Estimated by a model fitted to DFT

ML-r²SCAN+rVV10 predicts that P-4m2 InGaAs2(001) [zincblende (100)] on P4/nmm LaCuOS(102) has a work of separation of 0.83 J m⁻². ML-r²SCAN+rVV10 predicts that tetragonal TiAl3(112) on a tetragonal Mn2Au(110) substrate has a work of separation of 3.09 J m⁻². ML-r²SCAN+rVV10 gives antifluorite Rh2P(111) on a hexagonal Pt2B(0001) substrate a work of separation of 3.07 J m⁻². ML-r²SCAN+rVV10 gives monoclinic ZnSiO3(110) on an orthorhombic Sr2Si(100) substrate a work of separation of 1.36 J m⁻². ML-r²SCAN+rVV10 predicts that P63/mmc Hf(10-10) on Pbcm TlF(100) (remark: this method failed a lab check: work of separation) has a work of separation of 1.23 J m⁻². ML-r²SCAN+rVV10 gives an Ag(111)/LaInO3(001) stack (remark: this method failed a lab check: a work of adhesion's change between two substrates) a work of separation of 0.97 J m⁻². ML-r²SCAN+rVV10 gives an Au(111)/Sr-ended SrMoO3(001) stack (remark: this method has passed no lab check, and failed one on pairs that react) a work of separation of 1.45 J m⁻². ML-r²SCAN+rVV10 predicts that CsCl-type NdHg(100) on a MAX-phase V2GaC(0001) substrate has a work of separation of 3.06 J m⁻². ML-r²SCAN+rVV10 gives I4/mcm CuAl2(101) on Pm-3m SrTl(110) a work of separation of 1.72 J m⁻². ML-r²SCAN+rVV10 predicts that a CuAu(101)/NaF(110) stack (remark: this method failed a lab check: a work of adhesion's change between two substrates) has a work of separation of 0.6 J m⁻². ML-r²SCAN+rVV10 gives Pnma CaTiO3(010) on P-3m1 CaI2(0001) a work of separation of 0.31 J m⁻². ML-r²SCAN+rVV10 predicts that trigonal SiTe2(01-11) on an orthorhombic PtGe(011) substrate has a work of separation of 0.89 J m⁻². ML-r²SCAN+rVV10 gives tetragonal NbTe4(100) on a cubic TiC(100) substrate a work of separation of 0.65 J m⁻². ML-r²SCAN+rVV10 gives cubic GaSb(110) on an orthorhombic CaTiO3(001) substrate a work of separation of 0.49 J m⁻². ML-r²SCAN+rVV10 predicts that Fm-3m Ac(100) on Pm-3m NdCd(110) has a work of separation of 1.65 J m⁻². ML-r²SCAN+rVV10 gives bcc Ta(110) on a hexagonal MgB2(10-10) substrate a work of separation of 5.62 J m⁻². ML-r²SCAN+rVV10 predicts that P63/mmc Ta3AlC2(0001) on I4/mmm Pt2Si(101) has a work of separation of 4.18 J m⁻². ML-r²SCAN+rVV10 gives perovskite Ti3AlC(111) on a hexagonal InGaO3(0001) substrate (remark: this method failed a lab check: work of separation) a work of separation of 3.44 J m⁻². ML-r²SCAN+rVV10 gives Cmcm HfSi2(001) on I4/mcm Mo5Ge3(101) a work of separation of 3.31 J m⁻². ML-r²SCAN+rVV10 gives cubic CdTe(111)B on a monoclinic Te2O5(100) substrate a work of separation of 0.98 J m⁻². ML-r²SCAN+rVV10 gives C2/m Pt3Si(10-1) on P6/mmm ThNi2(10-11) a work of separation of 3.97 J m⁻². ML-r²SCAN+rVV10 gives CoAl(110) on BaWO4(001) (scheelite structure) (remark: this method failed a lab check: a work of adhesion's change between two substrates) a work of separation of 0.54 J m⁻². ML-r²SCAN+rVV10 predicts that orthorhombic PdSi(011) on a C15 ZrW2(100) substrate has a work of separation of 4.52 J m⁻². ML-r²SCAN+rVV10 predicts that cubic TiRu(111) on an orthorhombic Cu2CdGeS4(010) substrate (remark: this method failed a lab check: work of separation) has a work of separation of 2.36 J m⁻².